Estimated by a model fitted to DFT

Calculations on interstitial Cl adjacent to substitutional Ag in diamond cubic Si with surrogate hybrid DFT (HSE06) (remark: shallow levels aren't counted) yield a (+1/0) CTL above the VBM of 0.38 eV.
Calculations on F on O's site next to Mn on Hf's site in HfO2 in Pca21 with ML-predicted hybrid DFT (HSE06) yield a pairing energy (Fermi level at the host's own trapped hole's level, isolated defects minus complex) of -0.45 eV.